Surrogate-model predictions

ML-HSE06 run on alpha-Al2O3 (R-3c), Sr on Al's site next to interstitial Fe (remark: shallow levels aren't counted) finished: +1/0 level, VBM-referenced = 3.66 eV
ML-predicted HSE06 run on 4H-SiC (P63mc), Ti substituting for Si as a nearest neighbour of substitutional Sb on the C site (remark: shallow levels aren't counted) finished: location of ε(+1/0) above the valence band edge = 2.39 eV
ML-HSE06 run on monoclinic HfO2 (P21/c), Mg_Hf-Mn_i complex (remark: shallow levels aren't counted) finished: -1/-2 ionization level above the VBM = 4.13 eV
surrogate HSE06 run on rhombohedral LaAlO3, Cl on O's site next to W on La's site (remark: shallow levels aren't counted) finished: energy of the +1/0 transition above the valence band top = 4.51 eV
ML-predicted HSE06 run on wurtzite GaN (P63mc), first-neighbour pair formed by substitutional Nb on the Ga site and the Mn interstitial (remark: shallow levels aren't counted) finished: transition level above valence band (+4/+3) = 0.72 eV
ML-predicted HSE06 run on rock-salt MgO, C on O's site next to interstitial Cr (remark: shallow levels aren't counted) finished: thermodynamic charge transition level (-1/-2) from the valence band = 6.32 eV
ML-HSE06 run on monoclinic ZrO2 (P21/c), P atom occupying an O site beside B at a Zr site (remark: shallow levels aren't counted) finished: transition level above valence band (+6/+4) = 1.37 eV
estimated HSE06 run on cubic O₃Y₂, vacant O site complexed with a vanadium interstitial (remark: shallow levels aren't counted) finished: ε(−2/−1) − E_v = 5.58 eV